Output of a DFT surrogate for materials that may not exist.

When BaMg2As2 (space group P-3m1) is calculated with ML-r2SCAN+rVV10 shifted to the HSE06 gap, the photon energy at which the direct absorption coefficient reaches 10 μm⁻¹ is 2.57 eV. When K2Th2NpTe6 (space group C2/m) is calculated with ML-r2SCAN+rVV10, the DOS at the Fermi level (SOC included) is 0.389 per eV per atom. We ran ML-r2SCAN+rVV10 on Na2MgGeTe4 (space group I-42m) and found that its first-order pressure coefficient of the electronic gap is -91 meV/GPa. We ran ML-r2SCAN+rVV10 on the (10-14) surface plane of dineodymium trisulfide (space group R-3m) (remark: 4f levels left out) and found that its predicted band gap at the surface is 2.15 eV. When In2Mn2O7 (space group P-3m1) is calculated with ML-HSE06 hybrid DFT, the n is 2.45. We ran ML-r2SCAN+SOC on Bi3Ag3GeS8 (space group R-3m) and found that its spin-orbit-induced spin splitting in the conduction band is 0.0 meV. When C16H14NaIN2S3 (space group P-1) is calculated with ML-r2SCAN+rVV10, the predicted min. direct gap (incl. SOC) is 2.28 eV. We ran ML-r2SCAN+rVV10 on HfRu(111) [Pm-3m] covered by Ir3Ge7(110) [Im-3m], fit 3 and found that its work function difference (Ir3Ge7 minus HfRu) is 0.58 eV. We ran ML-r2SCAN meta-GGA on Zr2BiCoS5 (space group P2) (at 300 kelvin) and found that its lattice thermal conductivity κL is 1.93 W/(m·K). When amorphous Si:H (9 at.% H, 2.149 g/cc) is calculated with ML-r2SCAN+rVV10 (remark: a learned potential made the glass; the potential biases the coordination), the average number of nearest neighbors per atom is 4.0. When a Hg-site vacancy (V_Hg) in HgZnSe2 (space group I-42d) (at the defect's most favorable μ limit) is calculated with ML-r2SCAN with HSE06 band edges (remark: further charges may be stable), the formation energy in the 0 charge state with the Fermi level at the valence band maximum is 1.77 eV. We ran ML-r2SCAN+U on Cs3CrMo3H6O14 (space group P21) and found that its longitudinal speed of sound is 3.33 km s⁻¹.